Machine-learning estimates, not calculations

compound & space group & system & theory & result \\
\hline
BN & F-43m & S on N's site next to interstitial Cu & ML-predicted DFT-HSE06 & complex binding energy ((S_N–Cu_i) (q = +1) from S_N (q = +1) + Cu_i (q = 0), isolated defects minus complex) 0.34 eV \\
wurtzite GaN & P63mc & I on N's site next to Mg on Ga's site & surrogate DFT-HSE06 & complex binding energy ((I_N–Mg_Ga) (q = +1) from I_N (q = +2) + Mg_Ga (q = -1), isolated defects minus complex) 1.44 eV \\
alpha-quartz silicon dioxide & P3_221 & B-Cu pair (B_Si–Cu_i) & surrogate DFT-HSE06 & complex binding energy (Fermi level at the conduction band minimum, isolated defects minus complex) -0.35 eV \\
α-aluminium oxide & - & H in an interstitial position paired with vanadium in an interstitial position & ML-DFT-HSE06 & complex binding energy (neutral defects, isolated defects minus complex) 3.2 eV \\
monoclinic hafnium dioxide & - & Mg-P pair (Mg_Hf–P_O) & surrogate DFT-HSE06 & complex binding energy (neutral defects, isolated defects minus complex) 4.32 eV \\
beta-Ga2O3 & C2/m & B on Ga's site next to interstitial H & surrogate DFT-HSE06 & complex binding energy ((B_Ga–H_i) (q = +1) from B_Ga (q = 0) + H_i (q = +1), isolated defects minus complex) 0.57 eV \\
3C-silicon carbide & F-43m & S-Cu pair (S_Si–Cu_i) & surrogate DFT-HSE06 & complex binding energy ((S_Si–Cu_i) (q = +1) from S_Si (q = 0) + Cu_i (q = +1), isolated defects minus complex) 1.38 eV \\
wurtzite aluminum nitride & P6_3mc & Ca-K pair (Ca_Al–K_i) & estimated DFT-HSE06 & complex binding energy (neutral defects, isolated defects minus complex) 5.36 eV \\